{"compound": "V6As2N", "space_group": "C2/m", "method": "ML-r2SCAN", "σ_abs/V for a small spherical nanoparticle in water at λ = 700–1350 nm [μm²/μm³]": 4.02}
{"compound": "Cm ScAl3N4(010) [wurtzite (11-20)] on Fm-3m PbF2(110), fit 2", "method": "ML-r2SCAN+rVV10", "shortest nearest-neighbor distance across the interface [angstrom]": 1.75}